Formula, Symmetry, System, Theory, Remark, Defect formation enthalpy with the Fermi energy at midgap [eV]
Bi2Si2O7, C2/m, "Sn on Bi's site, in the growth that favours it most", ML-r²SCAN with HSE06 band edges, further charges may be stable, 0.53
Be2GeSiAs4, No. 82, "Li incorporated on the Be sublattice, in the growth regime where the defect forms most readily", ML-r²SCAN with HSE06 band edges, further charges may be stable, 0.64